SrSmInFeO6 (R3, rhombohedral)
functional: ML-r2SCAN+U
remark: 4f levels left out
predicted electronic band gap: 0.06 eV

SrHfO3/SrHf0.5Zr0.5O3 heterojunction, coherently strained to (001)-oriented NdScO3
functional: an ML model of a dielectric-dependent hybrid + SOC
remark: this method failed a lab check
conduction-band edge of SrZr0.5Hf0.5O3 above that of SrHfO3: -0.28 eV

amorphous Ge25As4Te27Se44 (at.%)
functional: ML-r2SCAN+rVV10
remark: a learned potential made the glass
mass density: 4.66 g/cm^3

Tc in Al at 750 K
functional: ML-DFT (r2SCAN)
ΔG_seg (bulk → GB): -0.27 eV

RhAg2 (Fddd, orthorhombic), migration of the silver vacancy, path: the easiest
functional: ML-HSE06 on a learned potential's paths
migration barrier: 0.49 eV

La5In4Ga (P4/mmm, tetragonal)
functional: ML-DFT (r2SCAN)
shear modulus of elasticity: 22.1 GPa

YRu3 (P-6m2, hexagonal)
functional: ML-DFT (PBEsol)
room-temperature resistivity: 49 μΩ·cm

Cu57Al27Zr16 glass (at.%)
functional: ML-DFT (r2SCAN)
remark: a learned potential made the glass
mass density: 6.70 g/cm^3

cubic ScSe(100) on top of cubic RbI(110), coincidence cell 3
functional: ML-r2SCAN+rVV10
remark: this method failed a lab check
ideal work of separation (W_sep): 0.29 J/m^2

K2Pd2Sb (R-3m, rhombohedral), (0001) face
functional: ML-DFT (r2SCAN)
work function Φ: 2.13 eV

InAs/AlAs0.25Sb0.75 on InP(110)
functional: ML-HSE06 + SOC
remark: this method failed a lab check
valence-band edge of InAs above that of AlAs0.25Sb0.75: -0.09 eV

C7I8NpBr3Te (C2/m, monoclinic)
functional: ML-hybrid DFT (HSE06)
predicted electronic band gap: 2.08 eV

ZnIn2Se2S2 (C2), (11-1) surface
functional: ML-DFT (r2SCAN)
surface energy per unit area: 0.51 J/m^2

AgCaVO4 (P2_1/m, monoclinic)
functional: ML-DFT (r2SCAN)
hole effective mass mp*: 4.1 m0

amorphous Ti0.7Y0.3O1.44N0.27
functional: ML-r2SCAN with HSE06's shift
remark: a learned potential made the glass; this method failed a lab check
predicted optical band gap Eg from the Tauc plot: 3.59 eV

cubic NiAl(110) contact to cubic Si(111)
functional: ML-r2SCAN+rVV10 with HSE06 band edges
remark: this method failed a lab check
Schottky barrier to the conduction band: 0.52 eV